Estimates, from a fitted model

Subject: SrBiSe2F [No. 129] ML-estimated forbidden gap
Hi, the value is 0.81 eV.